All results below come from a machine-learned surrogate that estimates what the named method would give; none is a calculation or measurement. Some random noise has been added.

With ML-predicted r²SCAN, the film-substrate work of separation (including relaxation, with the impurity remaining on the surface where it is more stable) for Au(111) bonded to AlF3(01-12) with S at a dose of 8.3e14 cm^-2 in between (remark: not checked against measurements) is 0.12 J/m².
Using ML-predicted r2SCAN+rVV10, we find that the interfacial work of separation (both surfaces relaxed, impurity retained by the one that binds it more strongly) for the W(110)/B-ended HfB2(0001) boundary decorated with C at a dose of 5.9e14 cm^-2 (remark: this method has passed no lab check, and failed one on pairs that react) is about 3.68 J/m².
ML-predicted r²SCAN predicts the film-substrate work of separation (including relaxation, with the impurity remaining on the surface where it is more stable) for a film of Sn(100) on ZrN(110) with 1.0e15 F atoms per square centimetre at the interface (remark: not checked against measurements) to be about 0.16 J/m².
The ML-predicted r2SCAN+rVV10 value of the work of adhesion (energy per area to part the interface into relaxed surfaces, leaving the impurity where the energy is lower) for Pt(111) on tetragonal zirconia-structured ZrO2(001) with B at 2.6 atoms per nm² between them (remark: this method failed a lab check: a work of adhesion's change between two substrates) is about 1.68 J/m².
For the Pd(111)/PdCoO2(01-12) stack with P at 9.7 atoms per nm² between the layers (remark: this method has passed no lab check, and failed one on pairs that react), the interfacial work of separation at the ML-predicted r2SCAN+rVV10 level of theory is about 1.83 J/m².
The entry for Nb(110)/SrO-ended SrTiO3(001) with F at an areal density of 2.6 nm^-2 between film and substrate (remark: not checked against measurements) records the ML-predicted r²SCAN separation energy per unit area (after relaxation, impurity kept on the side that minimizes the energy) as 0.6 J/m².
The ML-predicted r²SCAN separation energy per unit area (after relaxation, impurity kept on the side that minimizes the energy) for CuAu(101) on WO2(100) with H at a coverage of 1/3 ML where the two meet (remark: not checked against measurements) is 0.9 J/m².
ML-predicted r²SCAN work of separation after relaxation for Ir(111)/OsB2(210) with a sheet density of 7.5e14 S atoms per cm² between film and substrate (remark: not checked against measurements): about 0.91 J/m².
The relaxed separation work that ML-predicted r2SCAN+rVV10 assigns to the Pd(111)/RuO2(110) interface after the addition of 2.6 P atoms per square nanometre (remark: this method has passed no lab check, and failed one on pairs that react) is 1.7 J/m².
In this work, the work of separation (relaxed, with the impurity staying on whichever surface gives the lower energy) for the Ta(110)/tetragonal zirconia-structured ZrO2(101) interface after the addition of 0.44 ML of B (remark: this method failed a lab check: a work of adhesion's change between two substrates) at the ML-predicted r2SCAN+rVV10 level is 2.7 J/m².
